Estimated by a model fitted to DFT

According to estimated r2SCAN+rVV10, the Ni<sub>2</sub>B (101)/Ag<sub>3</sub>PS<sub>4</sub> (010) interface (remark: this method failed a lab check: work of separation) has an ideal work of separation of 1.7 J m-2. At the estimated r2SCAN+rVV10 level, the ZrS (001)/Tc (0001) interface shows an ideal work of separation of 2.3 J m-2. At the estimated r2SCAN+rVV10 level, the Pt (110)/Ti<sub>9</sub>Se<sub>2</sub> (010) interface shows an ideal work of separation of 4.3 J m-2. According to estimated r2SCAN+rVV10, the Pd<sub>16</sub>S<sub>7</sub> (110)/Cr<sub>3</sub>Si (110) interface has an ideal work of separation of 4.6 J m-2. At the estimated r2SCAN+rVV10 level, R-3m GaGeTe(0001) on Fdd2 Ag2O3(110) shows an ideal work of separation of 1.2 J m-2. According to estimated r2SCAN+rVV10, the Nb<sub>2</sub>C (011)/Ag (111) interface has an ideal work of separation of 2.1 J m-2. According to estimated r2SCAN+rVV10, P63/mmc Nd(0001) on Pm-3m MgAg(100) has an ideal work of separation of 2.1 J m-2. According to estimated r2SCAN+rVV10, the YAg (110)/LaPd<sub>3</sub> (110) interface has an ideal work of separation of 3.3 J m-2.